Machine-learning estimates, not calculations

1. film of C(0001) [P6_3/mmc] on RuP2(010) [Pnnm]: surrogate r2SCAN+rVV10 (remark: this method failed a lab check: work of separation) work of interfacial separation 0.4 J/m2
2. film of Pd(001) on MgCO3(10−14) (calcite type): surrogate r2SCAN+rVV10 (remark: this method failed a lab check: a work of adhesion's change between two substrates) work of separation (WoS) 0.7 J/m2
3. film of Zr3Te(101) [I-4] on Pa(110) [I4/mmm]: surrogate r2SCAN+rVV10 work of interfacial separation 2.9 J/m2
4. film of Li2Te(110) [Fm-3m] on Cu3NbSe4(110) [P-43m]: surrogate r2SCAN+rVV10 work of interfacial separation 0.6 J/m2
5. film of Zr3AlN(001) [Cmcm] on AgLaOS(001) [P4/nmm]: surrogate r2SCAN+rVV10 (remark: this method failed a lab check: work of separation) work of interfacial separation 2.4 J/m2
6. film of MgAu(100) [Pm-3m] on TaRu(110) [P4/mmm]: surrogate r2SCAN+rVV10 work of interfacial separation 3.2 J/m2
7. P63/mmc Er(10-11) on P42/nmc ZrO2(101): surrogate r2SCAN+rVV10 (remark: this method failed a lab check: work of separation) work of interfacial separation 2.3 J/m2
8. film of CoPt(101) [P4/mmm] on KBiS2(10-14) [R-3m]: surrogate r2SCAN+rVV10 (remark: this method failed a lab check: work of separation) work of interfacial separation 1.5 J/m2
9. film of VIr3(100) [Pm-3m] on RuSe2(100) [Pa-3]: surrogate r2SCAN+rVV10 (remark: this method failed a lab check: work of separation) work of interfacial separation 3.1 J/m2
10. film of NbTe4(110) [P4/mcc] on TiS3(10-1) [P2_1/m]: surrogate r2SCAN+rVV10 (remark: this method failed a lab check: work of separation) work of interfacial separation 0.3 J/m2
11. Cmcm ZrSi2(001) on Fm-3m YB12(110): surrogate r2SCAN+rVV10 work of interfacial separation 3 J/m2
12. Fdd2 Y3Ge5(011) on Cmcm TiSi2(010): surrogate r2SCAN+rVV10 work of interfacial separation 2.2 J/m2
13. film of CdSnP2(110) [I-42d] on RbDyS2(10-14) [R-3m]: surrogate r2SCAN+rVV10 work of interfacial separation 0.6 J/m2
14. film of Fe(110) on SiO2(0001) (quartz structure): surrogate r2SCAN+rVV10 (remark: this method failed a lab check: a work of adhesion's change between two substrates) work of separation (WoS) 0.4 J/m2
15. film of PdGe(101) [Pnma] on LaPb3(100) [Pm-3m]: surrogate r2SCAN+rVV10 work of interfacial separation 1.9 J/m2
16. film of Co(0001) [P6_3/mmc] on Y5Si3(0001) [P6_3/mcm]: surrogate r2SCAN+rVV10 work of interfacial separation 3.1 J/m2
17. film of BaMoO3(111) [Pm-3m] on Tc(0001) [P6_3/mmc]: surrogate r2SCAN+rVV10 work of interfacial separation 3.3 J/m2
18. Fm-3m Al(111) on Pm-3m SrHg(111): surrogate r2SCAN+rVV10 work of interfacial separation 1.5 J/m2
19. film of Ru(10-10) [P6_3/mmc] on Cu2HgSiTe4(001) [I-42m]: surrogate r2SCAN+rVV10 (remark: this method failed a lab check: work of separation) work of interfacial separation 2.2 J/m2
20. NiAl(110) on B-ended AlB2(0001) (aluminium diboride structure): surrogate r2SCAN+rVV10 (remark: this method has passed no lab check, and failed one on pairs that react) work of separation (WoS) 3.2 J/m2
21. film of NbN(10-10) [P-6m2] on IrO2(110) [P4_2/mnm]: surrogate r2SCAN+rVV10 work of interfacial separation 1.5 J/m2
22. film of Mo2C(010) [Pbcn] on CrB4(001) [Pnnm]: surrogate r2SCAN+rVV10 work of interfacial separation 5.6 J/m2
23. film of TaN(11-20) [P-6m2] on LaYO3(110) [Pnma]: surrogate r2SCAN+rVV10 (remark: this method failed a lab check: work of separation) work of interfacial separation 2.2 J/m2
24. film of Y2Ge2O7(001) [P4_32_12] on Ba2PbO4(001) [I4/mmm]: surrogate r2SCAN+rVV10 work of interfacial separation 0.9 J/m2